{"formula": "Bi(0001)/B6O(0001)", "xc": "ML-r2SCAN+rVV10", "interface dipole potential [eV]": -0.51}
{"formula": "CaNb2O6(010)/AlGaAs2(100) [zincblende (110)]", "xc": "ML-r2SCAN+rVV10", "interface dipole potential [eV]": -0.62}
{"formula": "fcc Co(110)/LaYO3(001)", "xc": "ML-r2SCAN+rVV10", "interface dipole potential [eV]": 1.85}
{"formula": "Fm-3m NaF(100) on C2/c SnNb2O6(100)", "xc": "ML-r2SCAN+rVV10", "interface dipole potential [eV]": -0.66}
{"formula": "R-3m Bi3Se4(0001) on Fm-3m Rb2Te(111)", "xc": "ML-r2SCAN+rVV10", "interface dipole potential [eV]": 1.50}
{"formula": "Pca21 ZrO2(100) on Pm-3m BaZrO3(100)", "xc": "ML-r2SCAN+rVV10", "interface dipole potential [eV]": 1.56}
{"formula": "HoAs(100)/Hf2N2S(0001)", "xc": "ML-r2SCAN+rVV10", "interface dipole potential [eV]": -0.52}
{"formula": "CaF2(110)/Mg2V2O7(001)", "xc": "ML-r2SCAN+rVV10", "interface dipole potential [eV]": -1.25}
{"formula": "Pd5B2(100)/AlN(10-10)", "xc": "ML-r2SCAN+rVV10", "interface dipole potential [eV]": 0.36}
{"formula": "P63/mmc AgCoO2(10-14) on Fddd InOF(011)", "xc": "ML-r2SCAN+rVV10", "interface dipole potential [eV]": -0.01}
{"formula": "Pm-3m RuAl(111) on P63/mmc WS2(0001)", "xc": "ML-r2SCAN+rVV10", "interface dipole potential [eV]": -0.01}
{"formula": "hexagonal BN(0001)/Ag2SiO3(001)", "xc": "ML-r2SCAN+rVV10", "interface dipole potential [eV]": -0.41}
{"formula": "BaSiN2(010)/BP(100)", "xc": "ML-r2SCAN+rVV10", "interface dipole potential [eV]": -3.50}
{"formula": "KTbS2(0001)/CuAlTe2(110)", "xc": "ML-r2SCAN+rVV10", "interface dipole potential [eV]": -1.81}
{"formula": "PrHg(111)/Nd2O2Se(0001)", "xc": "ML-r2SCAN+rVV10", "interface dipole potential [eV]": 0.60}
{"formula": "ZnAs(001)/InP(111)B, lattice match 2", "xc": "ML-r2SCAN+rVV10", "interface dipole potential [eV]": -0.20}